Machine-learning estimates, not calculations

Calculations on Im-3m W(111) on R-3m Sr2NBr(10-14) with ML-r²SCAN+rVV10 (remark: this method failed a lab check: work of separation) yield a work per unit area to separate the interface into two free surfaces of 1.93 J/m^2.